Estimated by a model fitted to DFT

## LuMg(110) (Pm-3m) deposited on Ga2Se3(010) (Cc)
ML-predicted r2SCAN+rVV10 results
remark: this method failed a lab check: work of separation
work of separation: 2.2 J m-2

## I4/mcm W2B(211) on P63/mmc Ti2AlN(0001)
ML-predicted r2SCAN+rVV10 results
work of separation: 5.4 J m-2

## NbPd3(001) (I4/mmm) deposited on TbZn(100) (Pm-3m)
ML-predicted r2SCAN+rVV10 results
work of separation: 3.8 J m-2

## Ta2N(11-2-1) (P-31m) deposited on Pt2Te3(0001) (R-3m)
ML-predicted r2SCAN+rVV10 results
work of separation: 1.6 J m-2

## R-3m Bi(01-15) on Pnma LaAsTe(101)
ML-predicted r2SCAN+rVV10 results
remark: this method failed a lab check: work of separation
work of separation: 0.5 J m-2

## Cr2AlC(0001) (P6_3/mmc) deposited on TiAl3(101) (I4/mmm)
ML-predicted r2SCAN+rVV10 results
work of separation: 4.4 J m-2

## Pm-3m FeRh(110) on Pmn21 Te2SO7(110)
ML-predicted r2SCAN+rVV10 results
remark: this method failed a lab check: work of separation
work of separation: 1.8 J m-2

## Sr(111) on a Ta-ended Ta2N(0001) substrate
ML-predicted r2SCAN+rVV10 results
remark: this method has passed no lab check, and failed one on pairs that react
work of separation: 2.3 J m-2

## Fm-3m Au(110) on R-3 BiI3(01-12)
ML-predicted r2SCAN+rVV10 results
remark: this method failed a lab check: work of separation
work of separation: 0.8 J m-2

## YSb(100) (Fm-3m) deposited on Cu2MgSiS4(010) (Pmn2_1)
ML-predicted r2SCAN+rVV10 results
remark: this method failed a lab check: work of separation
work of separation: 0.5 J m-2

## Sc2C(10-10) (P-3m1) deposited on Pd2Si(11-21) (P-62m)
ML-predicted r2SCAN+rVV10 results
work of separation: 2.9 J m-2

## Fm-3m Li3Sb(110) on Fm-3m Mg2Si(110)
ML-predicted r2SCAN+rVV10 results
work of separation: 1.7 J m-2